Properties predicted by machine learning for known or invented materials (not first-principles results):

Crystal & Method & Specific interface energy γi [J/m^2] \\
\hline
VRh3 on CdZnTe2(110) & ML-r2SCAN & 0.96 \\
AlAs (001) with a V5Si3 overlayer & ML-r2SCAN & 1.72 \\
BeTe (110) with a La3Se4 overlayer & ML-r2SCAN & 0.12 \\
ZnO (0001) with a Rh2Si overlayer & ML-r2SCAN & 1.02 \\
ZnTe (001) with a NbRh3 overlayer & ML-r2SCAN & 1.00 \\
Si (110) with a Ti3Ga overlayer & ML-r2SCAN & -0.01 \\
β-Ga2O3 (-201) with an YIr overlayer & ML-r2SCAN & -2.29 \\
InAlAs2 (110) with a NbB overlayer & ML-r2SCAN & 1.65 \\